Rough figures, taken from calculations and perturbed at random

| crystal | system | functional | Fermi-level-dependent binding energy at the conduction band's bottom [eV] |
|---|---|---|---|
| monoclinic HfO2 | Ca on Hf's site next to Ti on Hf's site | approximate HSE06 | -0.41 |